Machine-learning estimates, not calculations

{"formula": "wurtzite AlN", "sg": "P63mc", "case": "(La_Al + C_i) complex", "xc": "ML-estimated DFT-HSE06", "binding energy Eb (positive if bound) for neutral defects [eV]": 0.6}